Values estimated by a neural network for known or invented materials.

According to ML-r2SCAN meta-GGA, the (011) face of Si₃Cr₂Ga₆ in Pmmn has an E_vac − EF of 4.44 eV.